Estimates, from a fitted model

# ML-estimated band gap [electron-volts]; ML-estimated thermal conductivity [W/(m K)]
Lu₀.₄₉La₀.₅₁VO₄, 3.44, 5.4
AlCsP₄O₁₂, 7.76, 1.92
Zn₂TbO₅, 3.48, 2.86
Ag₂SrTe₂, 1.57, 0.62
CoRe₁.₉₉Ru₀.₀₁O₈, 2.68, 2.85
AgRb₂AsSe₄, 1.62, 0.51
CoSi₀.₇₅Ge₂.₂₅P₃, 0.96, 6.0
GeTe₂Se₆, 1.26, 0.78
Ca₀.₁Zn₀.₉O₂, 4.18, 3.21
MnBa2WS6, 1.51, 1.02
Cu0.6Na1.4O, 2.38, 2.65
Sm₂BaSe₄, 2.14, 1.23
Si₂PO, 1.90, 17.3
PbAl₂CoS₅, 1.87, 1.34
BiSbErO₄F, 2.54, 1.36
Tc₀.₇₅Ru₀.₂₅O₂, 0.31, 9.3